Estimates from a network trained on simulations

Task: estimate the ML-r2SCAN+rVV10 and r2SCAN result for BeCd7Hg8Te16 in P-1.
Answer: largest ωLO among the polar modes 376 cm-1

Task: estimate the ML-r2SCAN+rVV10 and r2SCAN result for barium orthotitanate in Pnma, No. 62.
Answer: largest ωLO among the polar modes 836 cm-1

Task: estimate the ML-r2SCAN+rVV10 and r2SCAN result for Rb4PbCl6 in R-3c.
Answer: largest ωLO among the polar modes 200 cm-1

Task: estimate the ML-r2SCAN and HSE06 result for Zn2P2O7 in C2/c.
Answer: largest ωLO among the polar modes 1268 cm-1

Task: estimate the ML-r2SCAN+U and HSE06 result for Na2Ge6O13 in C2/m.
Answer: largest ωLO among the polar modes 940 cm-1

Task: estimate the ML-r²SCAN result for YHf2O5 in Pbam, No. 55.
Answer: largest ωLO among the polar modes 705 cm-1

Task: estimate the ML-r²SCAN result for HfTi2Ag4Sb4 in I-42m, No. 121.
Answer: largest ωLO among the polar modes 232 cm-1

Q: What does ML-r²SCAN give for Mg4Ga2Ag3AsO9 in P3_112, No. 151?
A: The largest ωLO among the polar modes is 721 cm-1.

Task: estimate the ML-r²SCAN result for CaGe2S5 in C2/c, No. 15.
Answer: largest ωLO among the polar modes 463 cm-1

Q: What does ML-r2SCAN+rVV10 and r2SCAN give for Sr3TeSe2 in P222_1, No. 17?
A: The largest ωLO among the polar modes is 191 cm-1.

Q: What does ML-PBEsol+U give for Sr6Rh5O15 in R32, No. 155?
A: The largest ωLO among the polar modes is 649 cm-1.

Q: What does ML-r2SCAN and r2SCAN+rVV10 give for Ca5OSe4 in I4, No. 79?
A: The largest ωLO among the polar modes is 407 cm-1.